Rough figures, taken from calculations and perturbed at random

With approximate HSE06, we obtain for a complex of substitutional P on the C site and the P-on-C substitution at nearest-neighbour separation in C (Fd-3m) (remark: P_C–P_C(0) has rearranged away from the named sites; the host may rearrange around P_C–P_C(0)) a binding energy (positive if they attract) (between neutral defects) of 1.51 eV.
With approximate r2SCAN, we obtain for Cl migration by the vacancy mechanism in Y2O3 (Ia-3) (bixbyite, on O's site, paired with a vacancy of O, charge +1) (remark: At the highest saddle the closed shell isn't the lowest electronic state; If the spin changes on the way, to 2 unpaired electrons, the barrier in r2SCAN could be as low as 2.29 eV) a migration energy (in all three dimensions) of 2.86 eV.
Calculations on a complex of carbon at an aluminum site and calcium replacing an aluminum atom in α-Al2O3 with approximate HSE06 (remark: the host may rearrange around C_Al–Ca_Al(+2)) yield a +3/+2 thermodynamic level below the CBM of 7.93 eV.
Calculations on the interstitial Mn atom in charge state +1 in Si (Fd-3m) (diamond-cubic, unpaired electrons: 4) with approximate r2SCAN yield a migration enthalpy (in all three dimensions) of 0.45 eV.
Calculations on a vacancy of Se next to a vacancy of Se in zinc-blende ZnSe with approximate HSE06 yield a binding energy in the neutral charge state of 0.58 eV.
Calculations on B occupying one Ga site in the first coordination shell of In at a site normally held by Ga in wurtzite GaN (P63mc) with approximate HSE06 yield a binding energy with pair and constituents neutral of 0.76 eV.
Calculations on the nearest-neighbour pair of one Zr atom in place of a host Al atom and substitutional Hf on the Al site in wurtzite AlN (P63mc) with approximate HSE06 yield an association energy for Hf_Al(+1) + Zr_Al(0) → Hf_Al–Zr_Al(+1) of 0.91 eV.
Calculations on La substituting for Zr paired with Mg on the Hf site in Hf0.5Zr0.5O2 in hafnia's polar orthorhombic form, with Hf and Zr in alternate (001) planes with approximate HSE06 (remark: the host may rearrange around La_Zr–Mg_Hf(+2); the host may rearrange around La_Zr–Mg_Hf(+1)) yield a transition level below conduction band (+2/+1) of 5.15 eV.